Estimates, from a fitted model

One useful number: V2SnB has an ML-estimated volume per atom of 13.50 Å³.